Formula  Symmetry  Theory  Remark  Result
Ca₃V₈Au  R3m, rhombohedral  ML-DFT (r2SCAN)  -  bulk modulus B 71 GPa
P41212 SiO2(001) on Fd-3m ZnGa2O4(100), fit 2  -  ML-r2SCAN+rVV10 with HSE06 band edges  -  valence band offset of the film with respect to the substrate -0.42 eV
cubic SiGe(110)/cubic zirconium nitride (100) junction  -  ML-r2SCAN+rVV10  this method failed a lab check  ideal work of separation (W_sep) 1.79 J m⁻²
Mg₇Sc₃O₂  Cmmm, orthorhombic  ML-DFT (r2SCAN)  -  rigidity modulus 37.5 GPa
a-ZnSiGaOx (Zn:Si:Ga = 47:35:18)  -  ML-DFT (r2SCAN)  a learned potential made the glass  static k value 8.7
hexagonal tungsten mononitride (10-10)/trigonal SrMg₂As₂(10-11) junction  -  ML-r2SCAN+rVV10  this method failed a lab check  ideal work of separation (W_sep) 0.73 J m⁻²
GaTeSe₂  P1, triclinic  ML-r2SCAN+rVV10  -  hole mass 1.08 m₀
Mn₃Al on top of hafnium oxide  -  ML-DFT (r2SCAN)  a learned potential made the glass  unrelaxed W_sep 2.27 J m⁻²